Machine-learning estimates for real and hypothetical materials:

With ML-r2SCAN+rVV10, we obtain for the point defect V_{Te}× in TiTe₂H₄₀C₂₂N₆ in P2₁2₁2₁ (μ_Te at the Te-rich limit) an E_form of 0.78 eV.

Calculations on a neutral O vacancy in Sr2CrAlO5 in Ima2 (O-rich) with ML-r2SCAN+U yield an E_form of 5.39 eV.

Calculations on a neutral W vacancy in LaW2V20 in Fd-3m (W-rich) with ML-r²SCAN yield an E_form of 3.20 eV.

With ML-r²SCAN, we obtain for the point defect V_{Mg}× in La₃Mg₂Si₆Ge in Pnn2 (μ_Mg at the Mg-rich limit) an E_form of 1.07 eV.

Calculations on a neutral O vacancy in Sc3YO6 in Pnma (O-rich) with ML-r²SCAN yield an E_form of 6.77 eV.

With ML-r2SCAN+rVV10, we obtain for the point defect V_{Sn}× in Sn₂S₃ in Pnma (μ_Sn at the Sn-rich limit) an E_form of 2.20 eV.

Calculations on the point defect V_{Y}× in YMnAl₃ in Pnma (μ_Y at the Y-rich limit) with ML-r²SCAN yield an E_form of 3.45 eV.

Calculations on the point defect V_{Sc}× in HoSc₃Au₆ in P2₁/m (μ_Sc at the Sc-rich limit) with ML-r²SCAN yield an E_form of 2.42 eV.

With ML-HSE, we obtain for the point defect V_{O}× in Na₆O(AsO₄)I in F4̄3m (μ_O at the O-rich limit) an E_form of 2.57 eV.

With ML-r²SCAN, we obtain for the point defect V_{W}× in Cr₇Co₇Mo₃₄W₂₈ in P6̄m2 (μ_W at the W-rich limit) an E_form of 2.55 eV.

With ML-r²SCAN, we obtain for the point defect V_{O}× in MgTi₂Bi₂O₈ in P4₂mc (μ_O at the O-rich limit) an E_form of 4.14 eV.

Calculations on the point defect V_{Cu}× in Cu₄TiO₄ in P4̄3m (μ_Cu at the Cu-rich limit) with ML-r²SCAN yield an E_form of -0.21 eV.

Calculations on a neutral Pd vacancy in PdGeO4 in Cmmm (Pd-rich) with ML-r²SCAN yield an E_form of 7.15 eV.

Calculations on the point defect Vac_{Se}× in V₇Se₁₀ in C2/m (μ_Se at the Se-rich limit) with ML-r2SCAN+rVV10 yield an E_form of 2.85 eV.

With ML-r²SCAN, we obtain for a neutral Rh vacancy in MnRh2S4 in Fd-3m (Rh-rich) an E_form of 3.44 eV.

Calculations on a neutral O vacancy in CoV3O9 in C2/c (O-rich) with ML-r²SCAN yield an E_form of 2.56 eV.

With ML-r²SCAN, we obtain for the point defect V_{O}× in Ba(ClO₃)₂ in Fdd2 (μ_O at the O-rich limit) an E_form of 1.32 eV.

Calculations on the point defect V_{Co}× in Fe₇Co in I4/mmm (μ_Co at the Co-rich limit) with ML-r²SCAN yield an E_form of 2.58 eV.

With ML-r²SCAN, we obtain for a neutral As vacancy in Fe4SbAs3 in P21/c (As-rich) an E_form of 1.82 eV.

Calculations on the point defect V_{Sr}× in hexagonal SrAl₂O₄ in P6₃ (μ_Sr at the Sr-rich limit) with ML-r²SCAN yield an E_form of 10.64 eV.

Calculations on a neutral Se vacancy in Rb2K12Se7 in R-3 (Se-rich) with ML-r2SCAN+rVV10 yield an E_form of 4.48 eV.

With ML-r2SCAN+rVV10, we obtain for the point defect Vac_{O}× in PrVO₄ in I4₁/a (μ_O at the O-rich limit) an E_form of 5.28 eV.

With ML-r²SCAN, we obtain for the point defect V_{Sr}× in Sr₂Cu₂MnO₂S₂ in I4/mmm (μ_Sr at the Sr-rich limit) an E_form of 4.71 eV.

With ML-r²SCAN, we obtain for a neutral O vacancy in K2LaSb3O10 in P23 (O-rich) an E_form of 3.06 eV.

With ML-r²SCAN, we obtain for the point defect V_{Nb}× in Nb₃₃Ni₇P₈ in I422 (μ_Nb at the Nb-rich limit) an E_form of 1.05 eV.

Calculations on the point defect V_{Ca}× in Ca₃La₂Sc₄Se₈S₄ in C2/c (μ_Ca at the Ca-rich limit) with ML-r²SCAN yield an E_form of 6.46 eV.

With ML-r²SCAN, we obtain for the point defect V_{Y}× in KY₃Pt₈ in R3m (μ_Y at the Y-rich limit) an E_form of 2.73 eV.

Calculations on a neutral S vacancy in Y3TeS in P21/m (S-rich) with ML-r²SCAN yield an E_form of 4.89 eV.

With ML-r2SCAN+rVV10, we obtain for the point defect V_{Se}× in Cs₃HgSe₃ in C2/m (μ_Se at the Se-rich limit) an E_form of 0.90 eV.

Calculations on the point defect V_{O}× in KZr₂CO₂ in P3̄m1 (μ_O at the O-rich limit) with ML-r²SCAN yield an E_form of 6.35 eV.

Calculations on the point defect V_{Sb}× in Ba₂YSbO₆ in Fm3̄m (μ_Sb at the Sb-rich limit) with ML-r2SCAN+rVV10 yield an E_form of 12.22 eV.

With ML-r2SCAN+rVV10, we obtain for the point defect V_{Te}× in CdBa₄Te₅ in I4̄m2 (μ_Te at the Te-rich limit) an E_form of 3.08 eV.